Machine-learning estimates for known or invented materials (not simulated directly).

Compound; Space group; Case; Functional; Remark; Result
two-layer CaHf2C2H10 slab; -; -; ML-r²SCAN+rVV10; this method failed a lab check; interfacial work of separation 0.382 J/m²
film of InGaAs2(100) (P-4m2) [zincblende (110)] on CuGaS2(110) (I-42d); -; -; ML-r²SCAN+rVV10 with HSE06 band edges; -; valence band discontinuity ΔEv (positive if higher in InGaAs2) 0.59 eV
ZnInSF5; #1; -; ML-r²SCAN+U; without LO-TO splitting; top zone-centre optical mode 680 1/cm
strontium samarium platinum oxide SrSm2PtO5; #127; (100) facet, from the bulk band edges; ML-HSE06; 4f levels left out; valence band maximum below the vacuum level 3.25 eV
film of ScSbO4 on Si; -; -; ML-r²SCAN with hybrid band edges; "a learned potential made the glass; this method failed a lab check"; conduction band offset (ScSbO4 relative to Si) 0.24 eV
Rb6Al3Cr2Hg3P3Se10; Pca21; -; ML-HSE06; -; predicted band gap Eg 1.60 eV
monolayer PtTe2 on Td-WTe2; -; -; ML-r²SCAN+rVV10 with HSE06 band edges; this method failed a lab check; electron injection barrier 0.82 eV
amorphous As29S38Te33; -; -; ML-r²SCAN+rVV10; a learned potential made the glass; elastic modulus 16.9 GPa